Estimated by a model fitted to DFT

α-quartz silicon(IV) oxide (space group P3₂21, No. 154), Cd_Si–V_Si pair / ML-estimated HSE06 hybrid DFT (remark: shallow levels aren't counted) / acceptor level (0/−) above Ev: 2.32 eV
tetragonal strontium titanium oxide (space group I4/mcm, No. 140), Al_Ti–Zr_Ti pair / ML-predicted HSE06 hybrid DFT (remark: shallow levels aren't counted) / transition level (+/−) above Ev: 0.43 eV
CuAu-type In₀.₅Ga₀.₅As, B_Ga–Cl_As pair, ordered alloy phase / ML-predicted HSE06 hybrid DFT (remark: shallow levels aren't counted) / transition level (2+/0) above Ev: 0.49 eV
monoclinic HfO2 (space group P21/c), Zr on Hf's site next to interstitial Ni / ML-predicted HSE06 hybrid DFT (remark: shallow levels aren't counted) / double acceptor level (−/2−) above Ev: 5.43 eV